According to ML-r2SCAN, ScZrRu<sub>2</sub> [#225] has an estimated electronic band gap of 0.00 eV.

According to ML-r2SCAN+rVV10, La<sub>4</sub>Te<sub>3</sub>Ir<sub>3</sub>Pt [#13] has a B<sub>0</sub> of 85 GPa.

According to ML-r2SCAN, a-SiO<sub>2</sub> covered by V<sub>3</sub>Pd (remark: a learned potential made the glass) has an unrelaxed W<sub>sep</sub> of 1.28 J/m^2.

At the ML-r2SCAN level, BaNa<sub>2</sub>Sr<sub>3</sub>La<sub>2</sub>F<sub>16</sub> [#4] shows an electron band mass of 26.6 m0.

According to ML-r2SCAN with HSE06 band edges, ScNi on Ga2AsSb(001) (remark: this method failed a lab check) has an electron injection barrier of -0.16 eV.

At the ML-r2SCAN with HSE06's shift level, amorphous Zr33Si26Sr23Ti18 oxide (remark: a learned potential made the glass; this method failed a lab check) shows an estimated Tauc bandgap E<sub>g</sub> of 4.66 eV.

According to ML-r2SCAN, a TiSb/ZnTe(001) Schottky junction has a γ<sub>int</sub> of 0.66 J/m^2.

At the ML-r2SCAN level, RhSi on GaSb(001) shows a γ<sub>int</sub> of 0.99 J/m^2.

According to ML-r2SCAN, La<sub>2</sub>YAgS<sub>5</sub> [#36] has an electronic contribution to the dielectric constant from r2SCAN of 7.39.

According to ML-r2SCAN, K<sub>2</sub>ZrOH<sub>4</sub> [#4] has an effective hole mass of 2.72 m0.

According to ML-r2SCAN+rVV10, a cubic MgPd(100)/perovskite LaRhO<sub>3</sub>(110) junction (remark: this method failed a lab check) has a work of separation of 2.77 J/m^2.

At the ML-r2SCAN+U level, MnCo<sub>6</sub>Si<sub>3</sub>SO<sub>17</sub> [#14] shows a B<sub>0</sub> of 139 GPa.